Values estimated by a neural network for possibly hypothetical materials (not calculations).

When oxygen incorporated on the phosphorus sublattice (O_P) in Zn2SnSiP4 [I-4] (Δμ at the growth limit of lowest defect ΔHf) is calculated with ML-r2SCAN with HSE06 band edges (remark: further charges may be stable), the defect formation energy with EF halfway between the VBM and CBM is 2.35 eV.
When an oxygen vacancy defect (Vac_O) in Ag2Al2O3S [C2] (Δμ at the growth limit of lowest defect ΔHf) is calculated with ML-r2SCAN with HSE06 band edges (remark: further charges may be stable), the defect formation energy with EF halfway between the VBM and CBM is 2.99 eV.
We ran ML-r2SCAN with HSE06 band edges on the praseodymium self-interstitial (Pr_i) in PrAlBi2PIO8 [P-1] (Δμ at the growth limit of lowest defect ΔHf) (remark: further charges may be stable) and found that its defect formation energy with EF halfway between the VBM and CBM is 5.64 eV.
We ran an ML model of the study of a defect (r2SCAN, against HSE06's band edges) on lead incorporated on the thallium sublattice (Pb_Tl) in ZnTl2SnO6 [R3] (remark: further charges may be stable) and found that its mid-gap defect formation energy in the most favourable chemical-potential limit is -1.00 eV.
When a selenium vacancy defect (Vac_Se) in Al4C2SeTe [I-4] (Δμ at the growth limit of lowest defect ΔHf) is calculated with ML-r2SCAN with HSE06 band edges (remark: further charges may be stable), the defect formation energy with EF halfway between the VBM and CBM is 1.81 eV.
We ran ML-r2SCAN with HSE06 band edges on nitrogen incorporated on the oxygen sublattice (N_O) in Y2O3 (yttria) [C2/m] (Δμ at the growth limit of lowest defect ΔHf) (remark: further charges may be stable) and found that its defect formation energy with EF halfway between the VBM and CBM is 1.10 eV.
We ran an ML model of the study of a defect (r2SCAN, against HSE06's band edges) on a hydrogen interstitial defect (H_i) in Sc4Hf3O12 [P1] (remark: further charges may be stable) and found that its mid-gap defect formation energy in the most favourable chemical-potential limit is 0.93 eV.
When a copper vacancy defect (Vac_Cu) in K3Cu3P2S8 [P1] is calculated with an ML model of the study of a defect (r2SCAN, against HSE06's band edges) (remark: further charges may be stable), the mid-gap defect formation energy in the most favourable chemical-potential limit is -0.52 eV.
We ran ML-r2SCAN with HSE06 band edges on gallium incorporated on the germanium sublattice (Ga_Ge) in scheelite zirconium germanate (Δμ at the growth limit of lowest defect ΔHf) (remark: further charges may be stable) and found that its defect formation energy with EF halfway between the VBM and CBM is 0.00 eV.
When lithium incorporated on the beryllium sublattice (Li_Be) in Zn4BeSe5 [I-4] (Δμ at the growth limit of lowest defect ΔHf) is calculated with ML-r2SCAN+rVV10 with HSE06 band edges (remark: further charges may be stable), the defect formation energy with EF halfway between the VBM and CBM is -0.15 eV.
When sulfur incorporated on the nitrogen sublattice (S_N) in TaON (tantalum oxynitride) [P21/c] (Δμ at the growth limit of lowest defect ΔHf) is calculated with ML-r2SCAN with HSE06 band edges (remark: further charges may be stable), the defect formation energy with EF halfway between the VBM and CBM is 1.79 eV.
We ran ML-r2SCAN+rVV10 with HSE06 band edges on a gallium vacancy defect (Vac_Ga) in GaAs (gallium arsenide) [P63mc] (Δμ at the growth limit of lowest defect ΔHf) (remark: further charges may be stable) and found that its defect formation energy with EF halfway between the VBM and CBM is 2.12 eV.
When a hydrogen interstitial defect (H_i) in Mg2ZnO3 [P-3m1] is calculated with an ML model of the study of a defect (r2SCAN, against HSE06's band edges, with one trapped carrier's self-interaction removed) (remark: further charges may be stable), the mid-gap defect formation energy in the most favourable chemical-potential limit is 1.49 eV.
We ran ML-r2SCAN+rVV10 with HSE06 band edges on Sm at the In position in ordered CuIn₀.₅Al₀.₅Te₂ [I4̄, No. 82] (optimal growth conditions for forming the defect) (remark: further charges may be stable) and found that its defect formation energy with EF halfway between the VBM and CBM is 1.61 eV.
When a magnesium antisite on the bismuth site (Mg_Bi) in Bi2MgS4 [C2/m] (Δμ at the growth limit of lowest defect ΔHf) is calculated with ML-r2SCAN with HSE06 band edges (remark: further charges may be stable), the defect formation energy with EF halfway between the VBM and CBM is 0.44 eV.
When a sulfur interstitial defect (S_i) in ZnTe (zinc telluride) [P6422] is calculated with an ML model of the study of a defect (r2SCAN+rVV10, against HSE06's band edges) (remark: further charges may be stable), the mid-gap defect formation energy in the most favourable chemical-potential limit is 1.67 eV.
We ran ML-r2SCAN with HSE06 band edges on Cu on Te's site in TbZn2GaCu2Te6 [P1] (in the growth that favours it most) (remark: further charges may be stable) and found that its defect formation energy with EF halfway between the VBM and CBM is 2.31 eV.
When Zn on Mg's site in MgGeAs2 [I-42d] is calculated with an ML model of the study of a defect (r2SCAN, against HSE06's band edges) (remark: further charges may be stable), the mid-gap defect formation energy in the most favourable chemical-potential limit is 0.04 eV.
When a hydrogen interstitial defect (H_i) in Ca3P2 (calcium phosphide) [Ia-3] (Δμ at the growth limit of lowest defect ΔHf) is calculated with ML-r2SCAN with HSE06 band edges (remark: further charges may be stable), the defect formation energy with EF halfway between the VBM and CBM is 0.96 eV.
We ran ML-r2SCAN+rVV10 with HSE06 band edges on the arsenic self-interstitial (As_i) in chalcopyrite GaSb0.5As0.5 (Δμ at the growth limit of lowest defect ΔHf) (remark: further charges may be stable) and found that its defect formation energy with EF halfway between the VBM and CBM is 3.38 eV.
When nitrogen incorporated on the oxygen sublattice (N_O) in LiBiO2 [P21/c] (Δμ at the growth limit of lowest defect ΔHf) is calculated with ML-r2SCAN with HSE06 band edges (remark: further charges may be stable), the defect formation energy with EF halfway between the VBM and CBM is 3.16 eV.
When a hydrogen interstitial defect (H_i) in Sb2Te3 (antimony(III) telluride) [C2/m] is calculated with an ML model of the study of a defect (r2SCAN+rVV10, against HSE06's band edges) (remark: further charges may be stable), the mid-gap defect formation energy in the most favourable chemical-potential limit is 1.48 eV.
We ran ML-r2SCAN with HSE06 band edges on selenium incorporated on the antimony sublattice (Se_Sb) in RuSb2 (ruthenium diantimonide) [Pnnm] (Δμ at the growth limit of lowest defect ΔHf) (remark: further charges may be stable) and found that its defect formation energy with EF halfway between the VBM and CBM is 0.32 eV.
When a hydrogen interstitial defect (H_i) in Cu3PSe2S2 [Pc] is calculated with an ML model of the study of a defect (r2SCAN, against HSE06's band edges) (remark: further charges may be stable), the mid-gap defect formation energy in the most favourable chemical-potential limit is 1.74 eV.